Ca2Si7O16 (space group R-3) / ML-r²SCAN / electron polaron binding 188 meV
tetragonal Ca2OSe (space group P4/nmm, No. 129) / ML-r²SCAN+rVV10 and r²SCAN / electron polaron binding 78 meV
LiNbO3 (space group R3c) / ML-r²SCAN / electron polaron binding 304 meV
orthorhombic BaLaAgSSe2 (space group Cmcm, No. 63) / ML-r²SCAN+rVV10 and r²SCAN / electron polaron binding 49 meV